Compound & Method & Minimum distance across the interface d_min [angstrom] \\
\hline
Fm-3m CaS(100) on R-3m Sb(0001) & ML-r²SCAN+rVV10 & 3.43 \\
PtGe(001) covered by Al(111) & ML-r²SCAN+rVV10 & 2.45 \\
LiTa₃O₈(010) covered by Rb₂S₃(100) & ML-r²SCAN+rVV10 & 2.42 \\
Sr₃BiN(100) covered by FeNi₃(100) & ML-r²SCAN+rVV10 & 1.90 \\
ThRh₃(110) covered by hexagonal BN(0001) & ML-r²SCAN+rVV10 & 2.30 \\
ZrTe(101̄0) covered by KH(110) & ML-r²SCAN+rVV10 & 3.05 \\
Th(111) covered by NiSb(101̄0) & ML-r²SCAN+rVV10 & 2.93 \\
Cu₂CdSnTe₄(001) covered by Bi₂Se₃(0001) & ML-r²SCAN+rVV10 & 2.54 \\
Ca₂ZnN₂(001) covered by cubic GaN(111)A, fit 2 & ML-r²SCAN+rVV10 & 1.98 \\
P-3m1 Ta2C(10-10) on Fm-3m Cu(110), fit 4 & ML-r²SCAN+rVV10 & 2.21 \\
CdAs₂O₆(101̄0) covered by MnAs(101̄0), fit 2 & ML-r²SCAN+rVV10 & 1.87 \\
Fd-3m NdMg2(110) on Fm-3m CdF2(110) & ML-r²SCAN+rVV10 & 1.92 \\
La₂O₂S(011̄1) covered by rhombohedral InSe(0001) & ML-r²SCAN+rVV10 & 3.23 \\
NaF(100) covered by β-W(111) & ML-r²SCAN+rVV10 & 2.16 \\
Fm-3m TmN(100) on Fm-3m PbSe(100) & ML-r²SCAN+rVV10 & 2.64 \\
CdZnTe₂(001) [zincblende (100)] covered by La₂Si₂O₇(011) & ML-r²SCAN+rVV10 & 1.97 \\
Pmc21 AlGaN2(010) [wurtzite (10-10)] on P21/m HfSe3(001) & ML-r²SCAN+rVV10 & 2.92 \\
VRh₃(110) covered by SiTe₂(101̄0) & ML-r²SCAN+rVV10 & 2.38 \\
R-3m NaScO2(0001) on P3121 AlAsO4(10-12), fit 2 & ML-r²SCAN+rVV10 & 1.88 \\
Pnma SrRuO3(010) on Fm-3m TaN(100) & ML-r²SCAN+rVV10 & 1.93 \\
Pm-3m Ti3AlN(100) on C2/m MnPS3(001) & ML-r²SCAN+rVV10 & 2.34 \\
cubic GeTe(111) covered by MgI₂(0001) & ML-r²SCAN+rVV10 & 3.73 \\
ZnSe(110) covered by Hf₃AlN(021) & ML-r²SCAN+rVV10 & 2.53 \\
P2/c InTaO4(110) on I41/amd TiO2(101) & ML-r²SCAN+rVV10 & 1.95 \\
tetragonal BaTiO₃(100) covered by Au(111) & ML-r²SCAN+rVV10 & 2.49 \\
CuInS₂(101) covered by rhombohedral Ga₂O₃(0001) & ML-r²SCAN+rVV10 & 2.16 \\
LuNiSb(110) covered by Co₂MnSi(110) & ML-r²SCAN+rVV10 & 2.42 \\
CsH(100) covered by hexagonal MoS₂(0001) & ML-r²SCAN+rVV10 & 3.54 \\
P63/mmc TlInS2(0001) on P63/m PrBr3(11-20) & ML-r²SCAN+rVV10 & 3.50 \\
CaCd₂As₂(0001) covered by SrWO₄(112) & ML-r²SCAN+rVV10 & 2.32 \\
Fe₃Al₂Si₃(001) covered by Al(111) & ML-r²SCAN+rVV10 & 2.39 \\
Ag(100) covered by Nb₄AlC₃(0001) & ML-r²SCAN+rVV10 & 2.75 \\